Compound; Symmetry; Theory; Formation energy from the elements [eV per atom]
NH₄F·NH₃; No. 29; ML-r²SCAN+rVV10; -0.7